Neural-network predictions for possibly hypothetical materials.

According to ML-r2SCAN+U, the (010) surface of FeScY₂O₆ in P2₁/c, #14 (from the bulk band edges) has an ionization potential of 6.34 eV.

At the ML-r2SCAN+rVV10 level, FeBiPtPbS6 in P-1 shows a formation energy of -0.46 eV per atom.

At the ML-r2SCAN+rVV10 with HSE06 band edges level, the rhombohedral NiS(022̄1)/orthorhombic Gd₃GaO₆(110) interface (remark: this method failed a lab check; 4f levels left out) shows an electron barrier of 2.94 eV.

According to ML-r2SCAN, Al₃Cr/amorphous Al₂O₃ (remark: a learned potential made the glass) has a unrelaxed work of separation of 1.36 J/m².

According to ML-r2SCAN, Co2GaGeSb in P3m1 has a bulk modulus of 124 GPa.

According to ML-r2SCAN, BaGe2O5 in C2/c has a static dielectric constant of 11.8.

At the ML-r2SCAN+rVV10 with HSE06 band edges level, the point defect Mn_Mg in chalcopyrite MgGeSb₂ (remark: further charges may be stable) shows a transition level above valence band (+1/0) of 0.01 eV.

At the ML-r2SCAN, quasi-harmonic to first order level, Mg₈NiSbPdPb in P3m1, #156 shows a mean linear thermal expansion at 300 K by r2SCAN of 17.3 10⁻⁶/K.

At the ML model of the study of adsorption in HSE06+D4 (starting from r2SCAN+rVV10's structures) level, the (101) surface of CaFeCoAs2 in I-4m2 shows an adsorption energy of S by HSE06+D4 of -1.44 eV.

According to ML-HSE06, Ti₄H₁₂AlHf in P2₁/c, #14 has an estimated band gap of 0.00 eV.

According to ML-HSE06, the point defect Cl_S in NiAgSbS₃ in P2₁2₁2₁, #19 (remark: further charges may be stable) has a transition level above valence band (+1/0) of 0.81 eV.

At the ML-r2SCAN+rVV10 level, triclinic HfZrO₄(110) [baddeleyite (110)]/cubic ZrO₂(111) (remark: this method failed a lab check) shows a work of separation of 2.10 J/m².

According to ML-r2SCAN+rVV10 with HSE06 band edges, Pr on Cd's site in BeCdSn2As4 in I-4 (in the growth that favours it most) (remark: further charges may be stable) has a formation energy with Fermi level in mid gap of 2.24 eV.

According to ML-r2SCAN+U+rVV10, Mn₃Na₂K₃CsF₁₂ in P2₁/m, #11 has a mean electron effective mass of 0.54 electron masses.

According to ML-r2SCAN+rVV10, (SiO₂)₀.₄₉₄(Al₂O₃)₀.₁₇₆(MgO)₀.₃₂₉ glass (remark: a learned potential made the glass) has a density of 2.75 g/cm³.

At the ML-r2SCAN level, Rh with V in solid solution (450 K) shows a free energy of segregation to grain boundaries of -0.13 eV.

According to ML-r2SCAN, RuRhSr₂O₆ in R3, #146 has a bulk modulus of 154 GPa.

According to ML-r2SCAN, Al₅Zn₂Hf in C2/m, #12 has a plasma frequency of 5.35 eV.

At the ML-HSE06 level, Al on Mg's site in Bi2MgSe4 in R-3m (remark: further charges may be stable) shows a transition level above valence band (+1/0) of 1.20 eV.

According to ML-r2SCAN+rVV10, (B₂O₃)₀.₄(Nb₂O₅)₀.₃₄(Na₂O)₀.₂₆ glass (remark: a learned potential made the glass) has a density of 3.24 g/cm³.

According to ML-r2SCAN, Bi₆MgO₁₆S₂ in C2, #5 has an electronic permittivity by r2SCAN of 4.35.

At the ML-HSE06 level, the point defect Nb_Hf in hafnium oxide in P2₁/c, #14 (remark: further charges may be stable) shows a transition level above valence band (+1/0) of 3.60 eV.

According to ML-HSE06 + SOC, AlGaN (Al content 62.5%)/ZnO (substrate: ZnO(0001)) (remark: this method failed a lab check) has an electron barrier from the first layer into the second of -1.05 eV.

According to ML-r2SCAN, the tin–scandium anti-site defect pair in SnScTi₂ in Fm3̄m, #225 (charge: 0) has an energy to exchange two nearby atoms of 1.69 eV.

At the ML-r2SCAN+U level, ZnGePaP₃O₁₂ in Cc, #9 shows a mean electron effective mass of 31 electron masses.

At the ML-r2SCAN+rVV10 with HSE06 band edges level, I4/mmm WSi2(110) on P42/nmc ZrO2(001) (remark: this method failed a lab check) shows an electron barrier of 1.31 eV.

At the ML-r2SCAN level, the neutral point defect v_Mn in CuMnNi₂ in Fm3̄m, #225 (Mn-rich regime) shows a formation energy of 2.16 eV.

According to ML-r2SCAN+rVV10, the Rh(100)/single-layer BiOCl contact has a unrelaxed work of separation of 0.77 J/m².

According to ML-r2SCAN, the (110) surface of Rh3Ge7 in Im-3m has a work function of 4.52 eV.

According to ML-r2SCAN+rVV10, averaged at 300 K, lanthanum borate in Pmma, #51 has a mean hole mass of 1.72 mₑ.

According to ML-r2SCAN+rVV10 with HSE06 band edges, the graphite/single-layer MoSSe (Se side down) contact (remark: this method failed a lab check) has an electron barrier of 0.88 eV.

According to ML-r2SCAN, SnLu₃B in Pm3̄m, #221 has a shear modulus of 68 GPa.